{"formula": "Al₂MnSe₃Te", "sg": "No. 2", "xc": "ML-r2SCAN+rVV10 shifted to the HSE06 gap", "α_direct at λ = 589 nm [per μm]": 0.0}